## Tb6CuS5 (#12)
ML-r2SCAN results
shear elastic modulus: 53 GPa